| Compound | Space group | Functional | Highest phonon frequency ω_max [cm-1] |
|---|---|---|---|
| Ga1 Ge3 P1 S2 Se1 | Pmn21 | ML-r2SCAN+rVV10 | 390 |